Surrogate-model predictions

Task: estimate the ML-HSE06 result for beryllium on the hafnium site paired with the hafnium vacancy in monoclinic HfO2 [P21/c].
Answer: pair binding energy for a Fermi level at the conduction band's bottom -0.92 eV

Q: What does ML-estimated HSE06 give for the Ga_Zr substitutional defect with P at a site normally held by O as its nearest neighbour in monoclinic ZrO2?
A: The binding energy at E_F = the host's own trapped hole's level is 1.92 eV.

Task: estimate the surrogate HSE06 result for the B-on-C substitution immediately neighbouring an extra N atom between lattice sites in 4H-SiC [P63mc] (remark: shallow levels aren't counted).
Answer: E(-1/-2) − E_VBM 2.86 eV